Calculated results with some random noise added

| formula | space group | system | theory | remark | result |
|---|---|---|---|---|---|
| Al2O3 | C2/m | K migration by the interstitial mechanism, θ-phase, charge +1 | approximate r2SCAN meta-GGA | - | energy barrier for migration along [0 1 0] 0.77 eV |
| 3C-SiC | No. 216 | iron diffusing interstitially, q = +2 | approximate HSE06 hybrid DFT | At the highest saddle the closed shell isn't the lowest electronic state; If the spin changes on the way, to 4 unpaired electrons, the barrier in r2SCAN could be as low as 2.76 eV; If the spin changes on the way, to 4 unpaired electrons, the barrier in HSE06 could be as low as 2.55 eV; If the spin changes on the way, to 2 unpaired electrons, the barrier in r2SCAN in the smaller cell could be as low as 2.86 eV | migration barrier for 3D percolation 2.88 eV |
| bixbyite In₂O₃ | No. 206 | molybdenum diffusing interstitially, q = +3, unpaired electrons: 3 | approximate HSE06 hybrid DFT | At the lowest form or the saddle a carrier is only weakly bound, and spreads over much of the supercell | migration barrier for 3D percolation 2.3 eV |
| zinc-blende InP | No. 216 | calcium–vacancy pair moving on the indium sublattice, q = -4 | approximate HSE06 hybrid DFT | The guest and the vacancy have formal charges of one sign, so they may repel, and be kept together only by the definition | migration barrier for 3D percolation 1.64 eV |
| zinc-blende ZnTe | No. 216 | indium diffusing interstitially, q = +1 | approximate r2SCAN meta-GGA | The lowest form's or the saddle's largest moves, in the smaller cell and then in HSE06, add up to over 0.8 Å, so HSE06's value is less sure | migration barrier for 3D percolation 0.9 eV |